## rhombohedral Ni3S2(01-12)/ferroelectric orthorhombic ZrO2(100) contact
ML-r2SCAN+rVV10 with HSE06 band edges results
remark: this method failed a lab check
E_c − E_F at the interface: 1.7 eV

## a-ZrO2 covered by largely disordered Sc3Pt
ML-r2SCAN results
remark: a learned potential made the glass
ideal work of separation with unrelaxed surfaces: 4.9 J/m²

## TiCaN2 in R-3m, nitrogen self-interstitial (N_i)
ML-DD-RSH-CAM results
remark: further charges may be stable
(0/−) CTL above the VBM: 0.7 eV

## tetragonal ZrO2(001)/hexagonal MoSe2(0001) heterojunction, fit 2
ML-r2SCAN+rVV10 with HSE06 band edges results
band offset VBM(ZrO2) − VBM(MoSe2): -3.4 eV

## CrIn32Zn7Se24 in P1, (1-10) face
ML-r2SCAN+rVV10 results
surface formation energy: 0.5 J/m²

## β-AlGaO3/β-Al1.5In0.5O3 on β-Ga2O3(010)
an ML model of a dielectric-dependent hybrid+SOC results
remark: this method failed a lab check
band offset VBM(β-AlGaO3) − VBM(β-Al1.5In0.5O3): 0.2 eV

## non-crystalline 58.7Al2O3·22.2SiO2·19TiO2
ML-r2SCAN results
remark: a learned potential made the glass
formation energy per atom (ΔE_f): -3.1 eV per atom

## non-crystalline 60Ga2O3·22.4SiO2·17.6SnO2
ML-r2SCAN+rVV10 results
remark: a learned potential made the glass
dens.: 5.0 g/cm^3

## TiN(110)/1L GaSe
ML-r2SCAN+rVV10 with HSE06 band edges results
remark: this method failed a lab check
E_c − E_F at the interface: 0.9 eV

## SrGe2O5 in Cmce
ML-HSE06 results
static dielectric constant ε_0: 16

## ZrO(NO3)2 in Pc, F on O's site, in the growth that favours it most
ML-r2SCAN with HSE06 band edges results
remark: further charges may be stable
defect formation energy with E_F halfway between the VBM and CBM: 1.4 eV

## SrCTeO5 in Pbca, Sr and Te on each other's sites, charge: 0
ML-r2SCAN results
energy required to interchange two atoms on nearby lattice sites: 2.3 eV

## Sn(100)/1L arsenene
ML-r2SCAN+rVV10 with HSE06 band edges results
remark: this method failed a lab check
E_c − E_F at the interface: 0.7 eV

## magnesium metasilicate in C2/c, zinc at the silicon position (Zn_Si)
ML-r2SCAN with HSE06 band edges results
remark: further charges may be stable
(+/0) CTL above the VBM: 0.8 eV

## Y3Gd2CaKO5Br6 in Cm
ML-r2SCAN results
ΔH_f: -2.9 eV per atom

## Cmcm CaSO4(001) on P4/nmm LaSF(101), fit 3
ML-r2SCAN+rVV10 results
remark: this method failed a lab check
work of separation: 0.6 J/m²

## hexagonal Dy(0001)/rock-salt TbN(100) contact
ML-r2SCAN+rVV10 with HSE06 band edges results
remark: this method failed a lab check; 4f levels left out
E_c − E_F at the interface: -0.3 eV

## ordered VCu2Ge0.5Si1.5 in P-4m2
ML-HSE06 results
estimated E_g: 0.0 eV

## Ni4YSrS4 in P1
ML-r2SCAN results
orientation-averaged linear expansion coefficient α(300 K): 14 10⁻⁶/K

## interface of KxNa1−xTaO3 (x = 0.5) with PbSnO3 grown on SrZr0.5Ti0.5O3(001)
an ML model of a dielectric-dependent hybrid+SOC results
remark: this method failed a lab check
band offset CBM(PbSnO3) − CBM(K0.5Na0.5TaO3): -0.1 eV

## tin in I4_1/amd, dilute Se dopant
ML-r2SCAN results
solution energy referenced to the solute's elemental chemical potential: -0.2 eV

## Sc(0001)/1L Bi2Se3
ML-r2SCAN+rVV10 results
work of separation without relaxation: 5.7 J/m²

## TaBa3B in Pm-3m, (110) surface
ML-r2SCAN+rVV10 results
work function φ: 2.3 eV

## CsBBiH in P3m1
ML-r2SCAN+rVV10 results
conduction-band effective mass: 0.25 m₀